These calculated values have been blurred a little, so none is exact

{"compound": "m-HfO2", "system": "Ca substituting for Hf complexed with Mg substituting for Hf (Ca_Hf–Mg_Hf)", "method": "approximate HSE", "remark": "Ca_Hf–Mg_Hf(-4) may not be converged", "binding energy of the complex ((Ca_Hf-Mg_Hf)′′′′ formed from Ca_Hf′′ + Mg_Hf′′, > 0 is attractive) [eV]": -0.71}
{"compound": "wurtzite AlN", "system": "S substituting for N complexed with Si substituting for Al (S_N–Si_Al)", "method": "approximate HSE", "E(+2/+1) - E_VBM [eV]": 4.55}
{"compound": "3C-CSi", "space_group": "F-43m, no. 216", "system": "Mn_i diffusion, +2 charge state, unpaired electrons: 5", "method": "approximate r²SCAN", "energy barrier for three-dimensional migration [eV]": 2.16}
{"compound": "diamond cubic Si", "system": "substitutional Ga atom complexed with a substitutional Zn atom (Ga_Si–Zn_Si)", "method": "approximate HSE", "E(0/−1) - E_VBM [eV]": 0}